Estimated by a model fitted to DFT

Task: estimate the ML-estimated hybrid DFT (HSE06) result for a substitutional Na impurity at the Ga site next to a substitutional O impurity at the N site (NaGa–ON) in α-GaN.
Answer: binding energy (positive if they attract) (between neutral defects) 4.05 eV

Task: estimate the surrogate hybrid DFT (HSE06) result for a substitutional As impurity at the Hf site next to a substitutional Li impurity at the Hf site (AsHf–LiHf) in monoclinic HfO2 in P2_1/c.
Answer: binding energy (positive if they attract) (As_Hf(-3) + Li_Hf(-3) → As_Hf–Li_Hf(-6)) -1.35 eV

Q: What does ML-estimated hybrid DFT (HSE06) give for Zn on Al's site next to interstitial O in alpha-Al2O3 in R-3c?
A: The binding energy (positive if they attract) (between neutral defects) is 1.16 eV.

Q: What does ML-hybrid DFT (HSE06) give for a substitutional Si impurity at the Hf site next to Fe at an interstitial site (Si_Hf–Fe_i) in ordered Hf0.5Zr0.5O2 in Pc (compositionally ordered alloy)?
A: The binding energy (positive if they attract) (Si_Hf(-2) + Fe_i(0) → Si_Hf–Fe_i(-2)) is 1.02 eV.

Q: What does surrogate hybrid DFT (HSE06) give for O on Zn's site next to Zn on Ga's site in InGaZnO4 in P2/m (an ordered alloy)?
A: The binding energy (positive if they attract) (O_Zn(+2) + Zn_Ga(0) → O_Zn–Zn_Ga(+2)) is 0.5 eV.

Q: What does estimated hybrid DFT (HSE06) give for a substitutional B impurity at the Si site next to vanadium at an interstitial site in 4H-CSi in P6_3mc?
A: The binding energy (positive if they attract) (between neutral defects) is 3.81 eV.

Q: What does ML-predicted hybrid DFT (HSE06) give for a substitutional C impurity at the Ge site next to a substitutional Mg impurity at the Ge site (CGe–MgGe) in alpha-quartz GeO2?
A: The binding energy (positive if they attract) (Fermi level at mid-gap) is 1.05 eV.

Task: estimate the surrogate hybrid DFT (HSE06) result for Ag on Si's site next to interstitial Mn in diamond cubic Si in Fd-3m.
Answer: binding energy (positive if they attract) (Ag_Si(-1) + Mn_i(+1) → Ag_Si–Mn_i(0)) 1.86 eV

Task: estimate the surrogate hybrid DFT (HSE06) result for Zn on Si's site next to interstitial F in alpha-quartz SiO2 in P3221.
Answer: binding energy (positive if they attract) (between neutral defects) 1.4 eV

Task: estimate the ML-estimated hybrid DFT (HSE06) result for a substitutional C impurity at the O site next to antisite O on the Zr sublattice (CO–OZr) in baddeleyite (O2Zr).
Answer: binding energy (positive if they attract) (C_O(0) + O_Zr(0) → C_O–O_Zr(0)) 4.71 eV

Q: What does surrogate hybrid DFT (HSE06) give for a substitutional Te impurity next to O at an interstitial site (Te_Ge–O_i) in diamond-cubic Ge?
A: The binding energy (positive if they attract) (Te_Ge(+2) + O_i(0) → Te_Ge–O_i(+2)) is 0.11 eV.

Q: What does ML-estimated hybrid DFT (HSE06) give for a substitutional Ag impurity at the Al site next to a substitutional O impurity at the N site (AgAl–ON) in wurtzite AlN in P6_3mc?
A: The binding energy (positive if they attract) (Ag_Al(0) + O_N(+1) → Ag_Al–O_N(+1)) is 0.76 eV.

Q: What does estimated hybrid DFT (HSE06) give for a substitutional C impurity at the O site next to a native In interstitial (C_O–In_i) in cubic In2O3?
A: The binding energy (positive if they attract) (Fermi level at the host's own trapped hole's level) is -4.98 eV.